{"formula": "amorphous In41Te23Se36", "xc": "ML-r²SCAN+rVV10", "remark": "a learned potential made the glass", "mass per unit volume [g/cc]": 5.6}
{"formula": "VIrB3", "sg": "#63", "xc": "ML-r²SCAN, from the Fermi surface", "⟨ħω_p⟩ [eV]": 3.9}
{"formula": "zinc pyroarsenate (Zn2As2O7)", "sg": "#15", "case": "(100) facet, from the bulk band edges", "xc": "ML-DFT-r2SCAN", "VBM depth below vacuum [eV]": 7.7}
{"formula": "YIn3/β-Ga2O3(100)", "xc": "ML-DFT-r2SCAN", "interfacial energy [J m-2]": -2.8}
{"formula": "RhOs on amorphous HfO2", "xc": "ML-DFT-r2SCAN", "remark": "a learned potential made the glass", "unrelaxed work of separation [J m-2]": 1.9}
{"formula": "Rb2Te5", "sg": "#19", "xc": "ML-DFT-HSE06", "predicted electronic band gap [eV]": 1.1}
{"formula": "BiAuSb", "sg": "#72", "xc": "ML-DFT-r2SCAN", "bare plasma frequency ωpl [eV]": 5.9}
{"formula": "MoNi3", "sg": "Pmmn", "xc": "ML-DFT-r2SCAN", "ρ(300 K) [micro-ohm cm]": 24}
{"formula": "Li3MgAg2", "sg": "#65", "case": "(111) facet", "xc": "ML-DFT-r2SCAN", "surface energy [J m-2]": 0.8}
{"formula": "TiNb2Gd2", "sg": "R-3m", "xc": "ML-DFT-r2SCAN", "ρ(300 K) [micro-ohm cm]": 81}
{"formula": "PdPt3Si4S4", "sg": "#146", "xc": "ML-r²SCAN+rVV10", "remark": "without LO-TO splitting", "highest optical phonon frequency at Γ [cm⁻¹]": 492}
{"formula": "amorphous SiO2/HfO2 with an oxide layer of 75% Po and 25% Mg", "xc": "ML-DFT-r2SCAN", "remark": "a learned potential made the glass; this method failed a lab check; the HfO2 is largely crystalline", "ΔVt [V]": -0.78}
{"formula": "glassy Sb-As (45 at.% As, balance Sb)", "xc": "ML-r²SCAN+D3", "remark": "a learned potential made the glass", "E_form [eV per atom]": 0.0}
{"formula": "tetragonal Ba2PbO4(110)/hexagonal BN(0001) heterojunction", "xc": "ML-r²SCAN+rVV10 with HSE06 band edges", "valence band lineup (Ba2PbO4 measured from BN) [eV]": -0.3}
{"formula": "Mg4Sb2O9", "sg": "#64", "xc": "ML-DFT-r2SCAN", "electronic part of the relative permittivity at the r²SCAN level": 3.4}
{"formula": "MnAu2TeO6", "sg": "#5", "xc": "ML-r²SCAN+U+rVV10", "predicted electronic band gap [eV]": 0.3}